Surrogate-model predictions

crystal; method; remark; work of separation [J/m²]
rutile-type MgF2(101)/CoAl(110) interface; surrogate r²SCAN+rVV10; this method failed a lab check: a work of adhesion's change between two substrates; 0.6
PdGe(111) grown on MgB2(10-11); surrogate r²SCAN+rVV10; -; 2.19
Fd-3m Si(100) on Pnnm InS(100); surrogate r²SCAN+rVV10; -; 1.62
Fd-3m Si(111) on P-31m CaSb2O6(10-11); surrogate r²SCAN+rVV10; -; 2.44
Al(001) on SrSnO3(001) (orthorhombic perovskite structure); surrogate r²SCAN+rVV10; this method failed a lab check: a work of adhesion's change between two substrates; 2.47
I-42m Cu2ZnGeS4(001) on P4/nmm Ba2OTe(001); surrogate r²SCAN+rVV10; -; 1.04
fcc Co(111) grown on Li(111); surrogate r²SCAN+rVV10; -; 2.13
TiSi2(010) (Fddd) grown on Nd(0001); surrogate r²SCAN+rVV10; -; 2.6
PbSe(111) grown on Ag5SbS4(110); surrogate r²SCAN+rVV10; -; 0.64
Ti-terminated 211 MAX-type Ti2AlN(0001)/Cu(111) interface; surrogate r²SCAN+rVV10; this method has passed no lab check, and failed one on pairs that react; 4.46
NdCd(100) grown on Co2FeSi(100); surrogate r²SCAN+rVV10; -; 3.87
FeB-type TiB(101)/Pb(111) interface; surrogate r²SCAN+rVV10; this method has passed no lab check, and failed one on pairs that react; 1.94
Pt(100) grown on NdTe(100); surrogate r²SCAN+rVV10; -; 3.16
Ta2Se(001) grown on MgSb2O6(100); surrogate r²SCAN+rVV10; this method failed a lab check: work of separation; 0.46
SrZnF4(001) grown on ZnO(10-10); surrogate r²SCAN+rVV10; -; 1.18
V8N(110) grown on VH2(110); surrogate r²SCAN+rVV10; -; 4.46
rock salt-type VN(001)/La(001) interface; surrogate r²SCAN+rVV10; this method has passed no lab check, and failed one on pairs that react; 2.03
Ti2O(0001) grown on SiC(111)B (F-43m); surrogate r²SCAN+rVV10; this method failed a lab check: work of separation; 6.6
R-3m Bi(0001) on C2/m CuAl(001); surrogate r²SCAN+rVV10; -; 1.02
Ba(110) on Ta2Si(101) (CuAl2 structure); surrogate r²SCAN+rVV10; this method has passed no lab check, and failed one on pairs that react; 1.73
YbIn(110) grown on Ga2Se3(010); surrogate r²SCAN+rVV10; this method failed a lab check: work of separation; 1.58
Ti5Te4(100) grown on TiO2(110) (P42/mnm); surrogate r²SCAN+rVV10; this method failed a lab check: work of separation; 0.45
F-43m TiCoSb(110) on Fm-3m BaS(100); surrogate r²SCAN+rVV10; -; 0.82
Zn(0001) grown on Pd13Te3(111); surrogate r²SCAN+rVV10; -; 2.93
Fd-3m Pd13Te3(111) on Fm-3m Ag(111); surrogate r²SCAN+rVV10; -; 2.41
Fm-3m PbF2(111) on R-3m CaCN2(01-12); surrogate r²SCAN+rVV10; -; 0.85
Au(100) grown on Ag2ZnSiS4(010); surrogate r²SCAN+rVV10; this method failed a lab check: work of separation; 1.03
P6/mmm ScB2(0001) on P4/mmm TiAl(001); surrogate r²SCAN+rVV10; -; 7.63
Sc5Si3(0001) grown on Er2O2Se(0001); surrogate r²SCAN+rVV10; this method failed a lab check: work of separation; 1.91
Hf3Te2(001) grown on YN(100); surrogate r²SCAN+rVV10; this method failed a lab check: work of separation; 0.58
AlB2-type YSi2(10-11) grown on trigonal SiO2(10-10); surrogate r²SCAN+rVV10; this method failed a lab check: work of separation; 2.25
TiW(100) [bcc (100)] grown on LaGa2(10-12); surrogate r²SCAN+rVV10; -; 3.2